Task: estimate the ML-DFT-r2SCAN result for ThP2O7 (No. 19).
Answer: cohesion energy calculated with SO coupling 6.2 eV per atom